Values estimated by a neural network for known or invented materials:

When monoclinic Co$_4$Pd$_9$Sc$_{10}$TlV$_4$(013) surface [P2/m] is calculated with ML-r²SCAN, the surface energy is 1.61 J/m².
When the ($\bar{1}$14) facet of triclinic Y$_2$Ge$_2$O$_7$ (yttrium digermanate) [P$\bar{1}$] is calculated with ML-r²SCAN, the surface energy is 1.01 J/m².
We ran ML-r2SCAN+U on trigonal F$_6$GaNaNi(0001) surface [P312] and found that its surface energy is 0.47 J/m².
When monoclinic AgInPb$_2$S$_5$(110) surface [C2/c] is calculated with ML-r²SCAN, the surface energy is 0.29 J/m².
We ran ML-r²SCAN on the (2-21) surface of LiSnSe2 [P-1] and found that its surface energy is 0.23 J/m².
When the (11-1) surface of Zr5NbC3 [C2/m] is calculated with ML-r²SCAN, the surface energy is 2.22 J/m².
We ran ML-r²SCAN on orthorhombic Al$_3$SiTaW(100) surface [C222$_1$] and found that its surface energy is 2.09 J/m².
When monoclinic NiO$_6$Si$_2$Sr(001) surface [C2/c] is calculated with ML-r2SCAN+U, the surface energy is 1.22 J/m².
When the (100) surface of Hg2TeSe [Cmmm] is calculated with ML-r2SCAN+rVV10, the surface energy is 0.21 J/m².
We ran ML-r²SCAN on the (101) surface of LaNi2Ge2 [P4/nmm] and found that its surface energy is 1.38 J/m².
We ran ML-r2SCAN+rVV10 on tetragonal Cd$_2$Re$_3$Ti$_5$(111) surface [P4mm] and found that its surface energy is 2.45 J/m².
We ran ML-r²SCAN on tetragonal Ce$_2$NiO$_2$Se$_2$(001) surface [P$\bar{4}$m2] and found that its surface energy is 0.71 J/m².
We ran ML-r²SCAN on the (01-15) surface of Sc2HfC2 [R-3m] and found that its surface energy is 1.50 J/m².
We ran ML-r²SCAN on orthorhombic AlInO$_4$Zn(011) surface [Imma] and found that its surface energy is 1.46 J/m².
When the (211) surface of Mo3P [Pm-3n] is calculated with ML-GGA-PBEsol, the surface energy is 2.44 J/m².
When orthorhombic Bi$_4$Cd$_3$Hg$_3$PdPt$_3$(011) surface [Imm2] is calculated with ML-r²SCAN, the surface energy is 0.58 J/m².